Estimates for ideal, clean interfaces

With surrogate r²SCAN+rVV10, we obtain for F-43m CuBr(110) on Fm-3m CaF2(110) a work of separation W<sub>sep</sub> of 0.33 J/m2.
With surrogate r²SCAN+rVV10, we obtain for NiAl(110) on CaCO3(10−14) (calcite structure) (remark: this method failed a lab check: a work of adhesion's change between two substrates) a work of separation W<sub>sep</sub> of 0.64 J/m2.
Calculations on cubic MgSe(100) with a cubic Cu<sub>3</sub>VSe<sub>4</sub>(100) overlayer with surrogate r²SCAN+rVV10 yield a work of separation W<sub>sep</sub> of 0.83 J/m2.
Calculations on P63/mmc Mg(0001) on Pm-3m ThRh3(111) with surrogate r²SCAN+rVV10 yield a work of separation W<sub>sep</sub> of 2.65 J/m2.
Calculations on Ag(001) on C-ended Ti3AlC(001) (antiperovskite structure) with surrogate r²SCAN+rVV10 (remark: this method has passed no lab check, and failed one on pairs that react) yield a work of separation W<sub>sep</sub> of 2.03 J/m2.
Calculations on orthorhombic BeSiN<sub>2</sub>(010) with a cubic OsSi(100) overlayer with surrogate r²SCAN+rVV10 yield a work of separation W<sub>sep</sub> of 3.56 J/m2.
With surrogate r²SCAN+rVV10, we obtain for Pm-3m SmRh(100) on I4/mmm Sr2TiO4(001) (remark: this method failed a lab check: work of separation) a work of separation W<sub>sep</sub> of 1.67 J/m2.
With surrogate r²SCAN+rVV10, we obtain for cubic RbBr(100) with a tetragonal Rb<sub>2</sub>CaH<sub>4</sub>(001) overlayer a work of separation W<sub>sep</sub> of 0.19 J/m2.
With surrogate r²SCAN+rVV10, we obtain for tetragonal RuO<sub>2</sub>(100) with a hexagonal Ta<sub>2</sub>GaC(0001) overlayer a work of separation W<sub>sep</sub> of 5.28 J/m2.
Calculations on SiC(111)A (F-43m) with a monoclinic SrBiO<sub>3</sub>(011) overlayer with surrogate r²SCAN+rVV10 yield a work of separation W<sub>sep</sub> of 4.27 J/m2.
Calculations on cubic LaPd<sub>3</sub>(100) with a cubic TbMg(100) overlayer with surrogate r²SCAN+rVV10 yield a work of separation W<sub>sep</sub> of 3.45 J/m2.
Calculations on ZrPtGe (001)/Tl₂PtCl₆ (111) with surrogate r²SCAN+rVV10 (remark: this method failed a lab check: work of separation) yield a work of separation W<sub>sep</sub> of 1.1 J/m2.
Calculations on trigonal Ni<sub>2</sub>In<sub>3</sub>(01-11) with a cubic HfRu(110) overlayer with surrogate r²SCAN+rVV10 yield a work of separation W<sub>sep</sub> of 2.71 J/m2.
With surrogate r²SCAN+rVV10, we obtain for Fm-3m Cu(110) on R3m GeTe(11-20) (remark: this method failed a lab check: work of separation) a work of separation W<sub>sep</sub> of 1.87 J/m2.
With surrogate r²SCAN+rVV10, we obtain for Fm-3m HoS(100) on Pnma LaFeO3(100) (remark: this method failed a lab check: work of separation) a work of separation W<sub>sep</sub> of 1.55 J/m2.
With surrogate r²SCAN+rVV10, we obtain for cubic RuGe(100) with a cubic SrS(100) overlayer a work of separation W<sub>sep</sub> of 0.99 J/m2.
Calculations on P63/mmc Zr(10-10) on Pm-3m HoHg(110) with surrogate r²SCAN+rVV10 yield a work of separation W<sub>sep</sub> of 2.67 J/m2.
With surrogate r²SCAN+rVV10, we obtain for tetragonal HfSiS(001) with a tetragonal Nb<sub>3</sub>Si(100) overlayer a work of separation W<sub>sep</sub> of 2 J/m2.
With surrogate r²SCAN+rVV10, we obtain for R-3c LaCuO3(01-12) on I-42d ZnSiAs2(100) (remark: this method failed a lab check: work of separation) a work of separation W<sub>sep</sub> of 2.31 J/m2.
Calculations on Pnnm CuSe2(101) on F-43m AlSb(110) with surrogate r²SCAN+rVV10 (remark: this method failed a lab check: work of separation) yield a work of separation W<sub>sep</sub> of 0.94 J/m2.
Calculations on I41/amd Sn(110) on R-3m BaNiF6(11-20) with surrogate r²SCAN+rVV10 (remark: this method failed a lab check: work of separation) yield a work of separation W<sub>sep</sub> of 1.57 J/m2.
With surrogate r²SCAN+rVV10, we obtain for tetragonal Cu<sub>2</sub>ZnGeSe<sub>4</sub>(001) with a hexagonal Ni<sub>3</sub>N(0001) overlayer (remark: this method failed a lab check: work of separation) a work of separation W<sub>sep</sub> of 1.89 J/m2.
With surrogate r²SCAN+rVV10, we obtain for Fm-3m Ir(100) on Fm-3m NiSi2(111) a work of separation W<sub>sep</sub> of 4.75 J/m2.
With surrogate r²SCAN+rVV10, we obtain for Fm-3m LaMg3(110) on Pnma Ba3GeO(010) (remark: this method failed a lab check: work of separation) a work of separation W<sub>sep</sub> of 1.13 J/m2.
With surrogate r²SCAN+rVV10, we obtain for orthorhombic Sr<sub>3</sub>P<sub>4</sub>(010) with a cubic TiIr<sub>3</sub>(110) overlayer (remark: this method failed a lab check: work of separation) a work of separation W<sub>sep</sub> of 3.23 J/m2.
With surrogate r²SCAN+rVV10, we obtain for rhombohedral Bi(01-12) with a tetragonal MnPt(101) overlayer a work of separation W<sub>sep</sub> of 1.71 J/m2.
Calculations on hexagonal PbI<sub>2</sub>(0001) [4H polytype] with an orthorhombic Pt<sub>3</sub>Ge<sub>2</sub>(100) overlayer with surrogate r²SCAN+rVV10 (remark: this method failed a lab check: work of separation) yield a work of separation W<sub>sep</sub> of 0.62 J/m2.
With surrogate r²SCAN+rVV10, we obtain for Fm-3m ThSe(100) on Pa-3 CuS2(100) a work of separation W<sub>sep</sub> of 3.28 J/m2.
Calculations on orthorhombic NiGe(011) with a hexagonal Pt<sub>2</sub>Si<sub>3</sub>(0001) overlayer with surrogate r²SCAN+rVV10 yield a work of separation W<sub>sep</sub> of 2.12 J/m2.
With surrogate r²SCAN+rVV10, we obtain for cubic NaH(100) with a tetragonal Ti<sub>4</sub>O<sub>5</sub>(001) overlayer (remark: this method failed a lab check: work of separation) a work of separation W<sub>sep</sub> of 1.23 J/m2.
With surrogate r²SCAN+rVV10, we obtain for tetragonal TiSb<sub>2</sub>(101) with a tetragonal Gd<sub>2</sub>BiO<sub>2</sub>(103) overlayer a work of separation W<sub>sep</sub> of 1.28 J/m2.
Calculations on orthorhombic BaTiO<sub>3</sub>(010) with a tetragonal AgAlS<sub>2</sub>(101) overlayer with surrogate r²SCAN+rVV10 yield a work of separation W<sub>sep</sub> of 1.04 J/m2.